Read every value below as a machine-learned estimate of what the stated method would give, not as a calculation or measurement. Some random noise has been added.

The short answer is that the ML-estimated r2SCAN minimum segregation energy (interface minus semiconductor interior, at the most favourable site) for the Ti_i defect in the interfacial region of amorphous In0.8Nb0.2O1.7/Si(001) (remark: an idealized interface; a learned potential made the glass) is -1.8 eV.
For reference, the ML-estimated r2SCAN segregation energy (final minus initial energy as the dopant leaves the semiconductor interior for the best interface site) for substitutional P at the boundary between Ge(001) and a film of Pb (remark: an idealized interface) is -1.3 eV.
If ML-estimated HSE06 is used for the first-neighbour pair formed by vanadium occupying one Be site and one H atom in place of a host O atom in wurtzite BeO, the resulting defect binding energy (pair and separate parts all uncharged, positive means bound) is 3.2 eV.
For reference, the ML-estimated HSE06 pair dissociation energy (energy needed to split the neutral pair into isolated neutral defects) for a defect pair in ZnS with Ta on the Zn sublattice next to substitutional F on the S site is 0.64 eV.
